Approximate values: calculated results with some random noise added.

Question: For Fm-3m ZrC(100) on R3m InSe(0001) (remark: this method failed a lab check: a barrier's change between two metals on one substrate), what is the p-type SBH in approximate r2SCAN+rVV10 with HSE06 band edges? Answer: about 1.75 eV.
The p-type SBH that approximate r2SCAN with HSE06 band edges assigns to the α-FeSi2/GaN(0001) contact (remark: this method failed its lab check) is 1.54 eV.
Turning to tetragonal Zr9S2(101) on top of trirutile MgSb2O6(101) (remark: this method failed a lab check: a barrier's change between two metals on one substrate), the approximate r2SCAN+rVV10 with HSE06 band edges p-type SBH amounts to 3.5 eV.
System: Re on Ga2AsSb(110) (remark: this method failed a lab check: a barrier's change between two contacts on one III–V crystal; this method failed a lab check: a barrier's change between two nitrides or other such compounds on Si or Ge); functional: approximate r2SCAN with HSE06 band edges; p-type SBH: about 0.7 eV.
